# Predictions of a model fitted to DFT for materials that may not exist (not first-principles results)

ML-DD-RSH-CAM with spin-orbit coupling run on Ca2TiO4 [I4/mmm, tetragonal] finished: predicted band gap = 4.69 eV
ML-DFT-HSE06 run on Al5As2PSe3 [Pmm2, orthorhombic] finished: high-frequency dielectric constant = 6.50
ML-DFT-r2SCAN run on HfIn2HgSe5 [P4mm, tetragonal] finished: electron effective mass m* = 0.39 m_e
ML-DFT-r2SCAN run on TlZn2F6 [I422, tetragonal] finished: bulk modulus B = 83 GPa
ML-r2SCAN+rVV10 run on Cs8OI3Br3 [R-3m] finished: bulk modulus B = 11.5 GPa
ML-r2SCAN+rVV10 run on single-layer HfS2 supported on PdBi2 finished: energy per unit area to separate the interface into unrelaxed slabs = 0.41 J m-2
an ML model of the study of adsorption in HSE06 (starting from r2SCAN's structures) run on Sr2RhSi [R3m, rhombohedral], (0001) face finished: HSE06 adsorption energy of CO = -0.91 eV
ML-DFT-HSE06 run on calcium-ferrite-type CaCo2O4 finished: predicted band gap = 3.58 eV
ML-r2SCAN+rVV10 run on K3Pb2NpS6 [C2/m, monoclinic] finished: hole eff. mass = 2.10 m_e
ML-r2SCAN with HSE06 band edges run on Ba2SrWO6 [C2/m], interstitial H, in the growth that favours it most (remark: further charges may be stable) finished: formation energy with the Fermi level at midgap = 0.11 eV
ML-DFT-r2SCAN run on a-In22Al12Se66 (remark: a learned potential made the glass) finished: static dielectric constant ε_0 = 14.3
ML-r2SCAN+U run on SrNb3O7 [Pmmn, orthorhombic] finished: electron effective mass m* = 2.9 m_e
ML-DFT-r2SCAN run on Be9Ga6Bi2Pd3 [Cmcm] finished: shear elastic modulus = 42.4 GPa
ML-r2SCAN+rVV10 with HSE06 band edges run on marcasite-type NiSb2 (110)/cubic BP (111)B (remark: this method failed a lab check) finished: n-type SBH = 1.32 eV
ML-r2SCAN+rVV10 run on amorphous B at 3.674 g/cm³ (remark: a learned potential made the glass) finished: energy of formation from the elements = 0.28 eV atom⁻¹
ML-DFT-r2SCAN run on Cs2Te4O9 [I-42d, tetragonal], (210) face finished: surface formation energy = 0.29 J m-2